Rough figures, taken from calculations and perturbed at random

With approximate HSE06, we obtain for the Sn_Ge-Vac_Si complex in zinc-blende SiGe (compositionally ordered alloy) a transition level above valence band (+1/0) of 0.32 eV.
Calculations on the N_O-H_i complex in hexagonal lanthanum oxide [No. 164] with approximate HSE06 (remark: the host may rearrange around N_O–H_i(+2); the host may rearrange around N_O(+1)) yield a binding energy (positive if they attract) (N_O(+1) + H_i(+1) → N_O–H_i(+2)) of 0.84 eV.